# Properties predicted by machine learning for known or invented materials (not simulated directly)

According to ML-RPBE, the (10-14) surface plane of rhombohedral Ti4Si2OTa (space group R-3m) has a N adsorption energy (RPBE) of -2.34 eV.